{"formula": "monolayer WSSe (Se side down) on Zr(0001)", "xc": "ML-r2SCAN+rVV10 with HSE06 band edges", "remark": "this method failed a lab check", "electron barrier [eV]": 0.73}
{"formula": "single-layer MoSSe (Se side down)/HfSiS", "xc": "ML-r2SCAN+rVV10 with HSE06 band edges", "remark": "this method failed a lab check", "electron barrier [eV]": 1.17}
{"formula": "single-layer MoSSe (Se side down)/Ni(100)", "xc": "ML-r2SCAN+rVV10 with HSE06 band edges", "remark": "this method failed a lab check", "electron barrier [eV]": 0.94}
{"formula": "single-layer BiOCl/W(110)", "xc": "ML-r2SCAN+rVV10 with HSE06 band edges", "remark": "this method failed a lab check", "electron barrier [eV]": -0.41}